Calculated results with some random noise added

approximate HSE06 gives the Ta–Sc complex (TaHf–ScHf) in ordered Hf₀.₅Zr₀.₅O₂ (space group Pc) (ordered arrangement of the alloy atoms) (remark: some electrons of Sc_Hf–Ta_Hf(-5) may be the host's own; some electrons of Ta_Hf(-4) may be the host's own) an E_bind (n-type limit, E_F = E_c, > 0 is attractive) of -0.07 eV.

approximate HSE06 gives the Si–La complex (SiHf–LaHf) in monoclinic HfO₂ (remark: the host may rearrange around La_Hf–Si_Hf(+2); the host may rearrange around La_Hf(+1)) an E_bind ((La_Hf-Si_Hf)²⁺ from La_Hf⁺ + Si_Hf⁺, > 0 is attractive) of 1.12 eV.

approximate HSE06 predicts that N on Si's site next to Pt on Si's site in diamond cubic Si (space group Fd-3m) (remark: N_Si–Pt_Si(-1) has rearranged away from the named sites) has an E_bind ((N_Si-Pt_Si)⁻ from N_Si⁰ + Pt_Si⁻, > 0 is attractive) of 1.8 eV.

approximate r2SCAN predicts that Ni-vacancy-assisted migration of Ni-site Au in fluorite-type NiSi₂ (space group Fm3̄m) (remark: In r2SCAN the search met a form with two or more host atoms on other elements' sites, 3.1 eV under the path's top) has a 3D migration barrier of 2.93 eV.

approximate HSE06 gives C on O's site next to Ti on Ga's site in beta-Ga2O3 (space group C2/m) (remark: C_O–Ti_Ga(+6) has rearranged away from the named sites; C_O–Ti_Ga(+6) may not be converged; the host may rearrange around C_O–Ti_Ga(+5); C_O–Ti_Ga(+5) may not be converged; the host may rearrange around C_O–Ti_Ga(+6)) a charge-state transition level (6+/5+) referenced to the VBM of 1.05 eV.

approximate r2SCAN gives Mo migration by the interstitial mechanism in BAs (space group F-43m) (zinc-blende, charge 0) (remark: In r2SCAN the search met a form with two or more host atoms on other elements' sites, 2.7 eV under the path's top) a 3D migration barrier of 4.09 eV.

approximate HSE06 predicts that the Sn–Li complex (SnIn–LiZn) in GaInO₄Zn (space group P2/m) (ordered arrangement of the alloy atoms) has an E_bind ((Li_Zn-Sn_In)⁰ from Li_Zn⁻ + Sn_In⁺, > 0 is attractive) of 0.37 eV.

approximate r2SCAN predicts that interstitial S (Sᵢ) diffusion in wurtzite AlN (space group P6₃mc) (neutral charge state) has a 3D migration barrier of 1.26 eV.

approximate HSE06 predicts that Na on Ca's site next to Na on Ca's site in CaF2 (space group Fm-3m) has an E_bind ((Na_Ca-Na_Ca)⁻ from Na_Ca⁻ + Na_Ca⁰, > 0 is attractive) of 0.55 eV.

approximate HSE06 predicts that the Ga–As complex (GaSi–AsSi) in low quartz (O₂Si) has a charge-state transition level (+/0) referenced to the VBM of 0.21 eV.

approximate r2SCAN gives interstitial He (Heᵢ) diffusion in garnet Al₅O₁₂Y₃ (space group Ia3̄d) (neutral charge state) an E_m along [1 1̄ 1] of 0.93 eV.

approximate HSE06 gives interstitial Cr (Crᵢ) diffusion in 4H-CSi (space group P6₃mc) (1+ charge state, unpaired electrons: 1) (remark: If the spin changes on the way, to 3 unpaired electrons, the barrier in r2SCAN could be as low as 3.01 eV; If the spin changes on the way, to 3 unpaired electrons, the barrier in HSE06 could be as low as 3.01 eV; If the spin changes on the way, to 5 unpaired electrons, the barrier in r2SCAN in the smaller cell could be as low as 3.12 eV) an E_m in the (0 0 1) plane of 3.17 eV.